According to ML-r²SCAN+rVV10, Fm-3m TiC(100) on P-6m2 MoP(10-11), fit 3 (remark: this method failed a lab check) has a work of separation per unit area of 2.97 J/m^2.
At the ML-r²SCAN+rVV10 level, trigonal CsKCaBr₄ (P3̄1c) shows an effective mass of holes of 3.9 mₑ.
At the ML-HSE06 + SOC level, an InAlAs (In content 87.5%)/In₀.₃₇₅Al₀.₆₂₅As₀.₆₈₇₅Sb₀.₃₁₂₅ heterostructure, strained to InP (001) (remark: this method failed a lab check) shows a conduction-band offset (In₀.₃₇₅Al₀.₆₂₅As₀.₆₈₇₅Sb₀.₃₁₂₅ minus In₀.₈₇₅Al₀.₁₂₅As) of 0.80 eV.
According to ML-r²SCAN with HSE06 band edges, Ba on Au's site in CaAuScS3 (P21) (in the growth that favours it most) (remark: further charges may be stable) has a defect formation energy E^f for a mid-gap Fermi level of 3.00 eV.
At the ML-r²SCAN+rVV10 level, P4mm BaTiO3(210) on Cmcm YBO3(100) (remark: this method failed a lab check) shows a work of separation per unit area of 1.87 J/m^2.
According to ML-r²SCAN, monoclinic Sc₈Sn₃GeRh₈ (C2/c) has a predicted bandgap energy of 0.00 eV.
At the ML-r²SCAN level, orthorhombic Ni₅PdPt₆ (013) (Immm) shows a surface energy γ of 1.93 J/m^2.
At the ML-r²SCAN level, tetragonal LaFe₃Mg₄ (112) (P4/mmm) shows a surface energy γ of 0.98 J/m^2.
At the ML-r²SCAN+rVV10 level, PtCoAsS2 (Pca21) shows an E_f of -0.46 eV per atom.
According to ML-r²SCAN, CsGaSe2 (C2/c) has a modulus of elasticity in shear of 7.0 GPa.
At the ML-r²SCAN level, YBiSe3 (R3m) shows a modulus of elasticity in shear of 16.5 GPa.
According to ML-r²SCAN+rVV10, a-Ta–Zr–Ti–Si–O (20.6 at.% Ta, 5.7 at.% Zr, 2.4 at.% Ti, 1.2 at.% Si and 70.1 at.% O) (remark: a learned potential made the glass) has a formation energy of -3.15 eV per atom.
According to ML-r²SCAN, triclinic ScZr₂TaO₈ (P1̄) has a predicted bandgap energy of 3.86 eV.
According to ML-r²SCAN, triclinic Dy₃NbO₇ (P1) (temperature: 300 K) has a lattice thermal conductivity without isotope scattering of 2.32 W/(m·K).
According to ML-r²SCAN, the indium arsenide (001)–lutetium monosilicide interface has an interfacial energy per unit area (γ_int) of -0.16 J/m^2.
According to ML-r²SCAN, Y2Au2Zn3 (C2/m) has a K_0 of 93 GPa.